{"compound": "NaBi2FeO6 (sodium bismuth iron oxide)", "space_group": "P21, monoclinic", "method": "ML-r2SCAN+U", "estimated band gap [eV]": 0.8}
{"compound": "CdGa4As4S", "space_group": "R3m, rhombohedral", "system": "arsenic on the sulfur site", "method": "ML-r2SCAN with HSE06 band edges", "remark": "further charges may be stable", "transition level above valence band (0/-1) [eV]": 0.1}
{"compound": "WRuGe (tungsten ruthenium germanide)", "space_group": "F-43m, cubic", "system": "temperature: 300", "method": "ML-r2SCAN+rVV10", "mean lattice thermal conductivity with one isotope of each element at 300 K by the Boltzmann equation in r2SCAN [W/(m K)]": 33}
{"compound": "Ag2BeSiS4", "space_group": "I-4, tetragonal", "system": "nitrogen at the sulfur position", "method": "ML-DD-RSH-CAM", "remark": "further charges may be stable", "transition level above valence band (0/-1) [eV]": 0.8}
{"compound": "amorphous Zr19P73Te8", "method": "ML-r²SCAN", "remark": "a learned potential made the glass", "static dielectric constant": 19}
{"compound": "YSc2Zn2Ga9Cu", "space_group": "P3m1", "method": "ML-r²SCAN", "resistivity at 300 K [μΩ cm]": 26}
{"compound": "AlB3C3", "space_group": "C2/m, monoclinic", "system": "C_B + B_C antisite pair, charge: 0", "method": "ML-r²SCAN", "energy to exchange two nearby atoms [eV]": 0.9}
{"compound": "ScSn2 deposited on Si(110), with segregated Sb", "method": "ML-r2SCAN with HSE06 band edges", "remark": "this method failed a lab check", "electron barrier [eV]": 0.3}